These calculated values have been blurred a little, so none is exact

approximate HSE06 run on β-Ga2O3 (C2/m), vacant O site in the first coordination shell of the Sn-on-Ga substitution (remark: at or just beyond a band edge in HSE06) finished: ε(+1/-1) − E_V = 4.61 eV
approximate HSE06 run on polar orthorhombic HfO2, substitutional Sc on the Hf site and the Ti-on-Hf substitution side by side finished: location of ε(-2/-3) above the valence band edge = 5.47 eV
approximate HSE06 run on diamond cubic Si (Fd-3m), B-on-Si substitution adjacent to a single In atom replacing Si finished: transition level above valence band (0/-1) = 0.15 eV
approximate HSE06 run on 4H-SiC (P63mc), P on the C site next to a C interstitial finished: ε(+2/+1) − E_V = 0.86 eV
approximate HSE06 run on zinc-blende GaAs, O_As-Si_Ga pair finished: (+2/0) level measured from the valence band maximum = 0.87 eV
approximate HSE06 run on rock-salt MgO, complex of a vacancy on the Mg sublattice and the Ga-on-Mg substitution at nearest-neighbour separation finished: (0/-1) level measured from the valence band maximum = 0.47 eV
approximate HSE06 run on quartz (SiO2) (P3221), nearest-neighbor pair of a fluorine atom at an interstitial site and a magnesium atom occupying a silicon site (remark: Mg_Si–F_i(+2) can rearrange into a lower defect; the host may rearrange around Mg_Si–F_i(+2); Mg_Si–F_i(+1) can rearrange into a lower defect; the host may rearrange around Mg_Si–F_i(+1); Mg_Si–F_i can rearrange into a lower defect) finished: location of ε(+2/+1) above the valence band edge = 0.51 eV
approximate HSE06 run on α-Al2O3 (R-3c), Ca_Al substitution next to a Hf_Al substitution finished: 0/-1 ionization level above the VBM = 7.32 eV
approximate HSE06 run on hafnon (HfSiO4), N on O's site next to a vacancy of O finished: +1/-1 level relative to the VBM = 4.27 eV
approximate HSE06 run on wurtzite GaN (P63mc), interstitial Ga as a nearest neighbour of the In_Ga substitutional defect (remark: the host may rearrange around In_Ga–Ga_i(-1)) finished: (+1/-1) level measured from the valence band maximum = 3.31 eV
approximate HSE06 run on bixbyite In2O3, Sn on In's site next to a vacancy of In (remark: the host may rearrange around Sn_In–v_In(+2); the host may rearrange around Sn_In–v_In(+1)) finished: ε(+2/+1) referenced to the valence band edge = 0.63 eV
approximate HSE06 run on C (Fd-3m), nearest-neighbour pair of the P-on-C substitution and Al substituting for C finished: ε(+1/0) referenced to the valence band edge = 0.79 eV
approximate HSE06 run on monoclinic ZrO2, Ge-on-Zr substitution and the F-on-O substitution side by side finished: transition level above valence band (+1/-1) = 3.8 eV
approximate HSE06 run on Hf0.5Zr0.5O2 in hafnia's polar orthorhombic form, with Hf and Zr in alternate (001) planes, extra, interstitial H atom finished: transition level for +1/-1 relative to the VBM = 3.95 eV